Estimated by a model fitted to DFT

surrogate r2SCAN+rVV10 run on K(100) [Im-3m] on top of TiAl3(112) [I4/mmm] finished: work of separation = 0.71 J/m²
surrogate r2SCAN+rVV10 run on Pr2O2Se(01-11) [P-3m1] on top of SrZn2P2(10-11) [P-3m1] finished: work of separation = 1.09 J/m²
surrogate r2SCAN+rVV10 run on V(111) [Im-3m] on top of Sr4P2O(101) [I4/mmm] (remark: this method failed a lab check: work of separation) finished: work of separation = 1.83 J/m²
surrogate r2SCAN+rVV10 run on ThNiSn(110) [F-43m] on top of CuInS2(110) [I-42d] finished: work of separation = 1.65 J/m²